Approximate values from a learned model for known or invented materials

When Sr2AsN2 (201) in C2/m is calculated with ML-r2SCAN, the IP is 2.79 eV. We ran ML-r2SCAN on Pb2PdO6 (110) in Pnnm and found that its E_ads(H) from r2SCAN is -2.48 eV. We ran ML-r²SCAN with HSE06 band edges on a beryllium monovacancy (V_Be) in KBBF in R32 (optimal growth conditions for forming the defect) (remark: further charges may be stable) and found that its E_form (EF at midgap) is 1.74 eV. When Sr3Al9As6P5 in Pc is calculated with ML-r²SCAN+rVV10, the hole effective mass mp* is 0.77 m₀. When amorphous Sc52Ni40Co8 oxide is calculated with ML-r²SCAN with HSE06's shift (remark: a learned potential made the glass; this method failed a lab check), the estimated optical gap E_opt from Tauc extrapolation is 4.28 eV. We ran ML-r2SCAN on an isolated Zn solute atom in tungsten and found that its E_sol relative to the pure solute element is 1.23 eV. When crystalline V3HfN4 on amorphous SiO2 is calculated with ML-r2SCAN (remark: a learned potential made the glass), the unrelaxed work of adhesion is 0.86 J/m². We ran ML-r2SCAN on an isolated Nb solute atom in rhenium in P63/mmc and found that its E_sol relative to the pure solute element is -0.19 eV.